Estimates for ideal, clean interfaces

Compound & Method & Remark & Result \\
\hline
rhombohedral NiS(11-20)/β-Mn-type Mo3Al2C(110) stack & ML-r²SCAN+rVV10 & - & work of separation per unit area 3.3 J/m^2 \\
N-terminated Ta2N(11−21)/Ir(111) interface & ML-r²SCAN+rVV10 & this method has passed no lab check, and failed one on pairs that react & interface separation energy 3.4 J/m^2 \\
CsCl-type YbIn(100)/cubic Xe(100) stack & ML-r²SCAN+rVV10 & this method failed a lab check: work of separation & work of separation per unit area 0.2 J/m^2 \\
CrB-type NiB(111)/trigonal PtSe2(0001) stack & ML-r²SCAN+rVV10 & - & work of separation per unit area 0.7 J/m^2 \\
V-terminated V3Si(111)/Cd(0001) interface & ML-r²SCAN+rVV10 & this method has passed no lab check, and failed one on pairs that react & interface separation energy 2.4 J/m^2 \\
Mo-terminated MoB2(0001)/Ru(0001) interface & ML-r²SCAN+rVV10 & this method has passed no lab check, and failed one on pairs that react & interface separation energy 5.5 J/m^2 \\
P-62m TaN(10-10) on Immm Li2PdO2(011) & ML-r²SCAN+rVV10 & this method failed a lab check: work of separation & work of separation per unit area 3.1 J/m^2 \\
cubic CoAl(110)/hexagonal NiSb(0001) stack & ML-r²SCAN+rVV10 & - & work of separation per unit area 3.4 J/m^2 \\